ML-r²SCAN gives RhPd₄Fe₃In₄Zn₄ in P3m1, No. 156 an imaginary dielectric function ε2 (interband only) at 1 eV of 34.1.
ML-r2SCAN+rVV10 gives Ag₄Pt₃ in R3̄m, No. 166 a stiffness matrix element C13 of 109 GPa.
ML-DD-RSH-CAM gives In-site Mg (Mg_In) in GaInSb₂ in P4̄m2, No. 115 (remark: further charges may be stable) a (0/-) thermodynamic transition level below the conduction band edge of 0.39 eV.
ML-r²SCAN predicts that Sb₄O₅F₂ in P2₁/c, No. 14 has a K/μ of 1.61.
ML-r2SCAN+SOC gives CdK₂RbBr₅ in I4/mcm, No. 140 a magnitude of the valence-band spin splitting of 0.00 meV.
ML-r²SCAN gives Al₇Au₃Na in R3̄c, No. 167 an ε1 at 633 nm of 3.0.
ML-r2SCAN+rVV10 predicts that Y(0001) on Sr₂TiO₄(001) (K2NiF4 type) (remark: this method failed a lab check) has a work of adhesion Wad (at most 2γ_metal) of 1.59 J/m^2.
ML-r²SCAN predicts that Bi₂PbO₄ in C2, No. 5 has an electron effective mass for density of states calculations of 0.92 m0.
ML-r²SCAN gives AgMgLa in Pnma, No. 62 a bare conduction-electron plasma energy Ep of 2.98 eV.
ML-r2SCAN+U gives NaCoPO₄ (sodium cobalt phosphate) in P2₁/c, No. 14 (absolute temperature 300 K) a phonon thermal conductivity for a grain size of 100 nm of 1.31 W/m-K.
ML-r²SCAN predicts that As2PdAg in Amm2 has an ε1 at 633 nm of -3.8.
ML-r2SCAN+rVV10 predicts that Ce(111) on Ta₃N₅(110) (pseudobrookite type) (remark: this method failed a lab check) has a work of adhesion Wad (at most 2γ_metal) of 2.33 J/m^2.